Estimates, from a fitted model

Columns: ML-estimated Debye temperature θ_D [K]; ML-estimated formation enthalpy per atom [eV/atom]; ML-estimated Young's modulus [gigapascals]; ML-estimated melting point T_m [K]; ML-estimated shear modulus G [gigapascals]
SrFeGe3 290 -0.37 100 1154 40.7
Sr2Y0.92La0.08BiO6 400 -2.7 160 2230 63
Sc0.95Nd0.05Br3 170 -2.0 26 984 10.0
La2Mn0.95Co0.05NiO6Pb0.1 (P21/c) 400 -2.8 170 1869 67
NbTiO 500 -1.8 270 2229 104
HgAg2GeS4 200 -0.30 46 1094 17.0
SmIO 200 -3.0 56 1731 23.5
Co4PtN 350 -0.05 210 1457 77